| crystal | theory | remark | result |
|---|---|---|---|
| interface of In0.8125Ga0.1875As0.9375Sb0.0625 with Al0.375Ga0.625As0.0625Sb0.9375 on In0.75Al0.25As(001) | ML-HSE06 + SOC | this method failed a lab check | band offset CBM(Al0.375Ga0.625As0.0625Sb0.9375) − CBM(In0.8125Ga0.1875As0.9375Sb0.0625) 1.20 eV |
| ZnS0.25Se0.125Te0.625/In0.625Al0.375As0.8125P0.1875 on InP(001) | ML-HSE06 + SOC | this method failed a lab check | band offset CBM(In0.625Al0.375As0.8125P0.1875) − CBM(ZnS0.25Se0.125Te0.625) -0.49 eV |
| interface of AlxGa1−xAs (x = 0.375) with Si1−xGex (x = 0.84375) on AlAs(001) | ML-HSE06 + SOC | this method failed a lab check | band offset CBM(Si0.15625Ge0.84375) − CBM(Al0.375Ga0.625As) -0.22 eV |
| interface of ZnS0.4375Se0.375Te0.1875 with Zn0.375Cd0.5Mg0.125Se on InP(001) | ML-HSE06 + SOC | this method failed a lab check | band offset CBM(Zn0.375Cd0.5Mg0.125Se) − CBM(ZnS0.4375Se0.375Te0.1875) -0.42 eV |
| InAs0.9375Sb0.0625/CdS0.375Se0.375Te0.25 on GaSb(001) | ML-HSE06 + SOC | this method failed a lab check | band offset CBM(CdS0.375Se0.375Te0.25) − CBM(InAs0.9375Sb0.0625) 0.44 eV |
| ZnS0.125Te0.875/Cd0.75Mg0.25Te on InP(001) | ML-HSE06 + SOC | this method failed a lab check | band offset CBM(Cd0.75Mg0.25Te) − CBM(ZnS0.125Te0.875) -0.47 eV |
| Al0.875Ga0.125As0.0625P0.9375/In0.3125Ga0.6875P on AlP(001) | ML-HSE06 + SOC | this method failed a lab check | band offset CBM(In0.3125Ga0.6875P) − CBM(Al0.875Ga0.125As0.0625P0.9375) 0.44 eV |
| interface of AlxGa1−xAs (x = 0.4375) with AlP on AlAs0.4375P0.5625(001) | ML-HSE06 + SOC | this method failed a lab check | band offset CBM(AlP) − CBM(Al0.4375Ga0.5625As) -0.62 eV |